Li₀.₈₉Ag₀.₁₁AlSe₂ is described by an ML-estimated thermal conductivity λ of 3.27 W/(m K).
Ti₀.₆Zr₀.₄B₂ is described by an ML-estimated thermal conductivity λ of 138 W/(m K).
CuSbTe₂ (copper antimony ditelluride) is described by an ML-estimated thermal conductivity λ of 5.1 W/(m K).
FeGe₂HO₆ is described by an ML-estimated thermal conductivity λ of 2.86 W/(m K).
Ta₃Hg₃Br₉N₁₀O₁₈ is described by an ML-estimated thermal conductivity λ of 0.91 W/(m K).
Co₂Pb₂I₂Pd₂O₁₁ is described by an ML-estimated thermal conductivity λ of 1.76 W/(m K).